Estimates for ideal, clean interfaces

Task: estimate the surrogate r²SCAN+rVV10 result for Cmcm HfGe2(010) on C2/m TaAs2(20-1).
Answer: interfacial work of separation 2.31 J/m^2

Task: estimate the surrogate r²SCAN+rVV10 result for LiCl (110) with a Hf (0001) overlayer (remark: this method failed a lab check: a work of adhesion's change between two substrates).
Answer: interfacial work of separation 0.79 J/m^2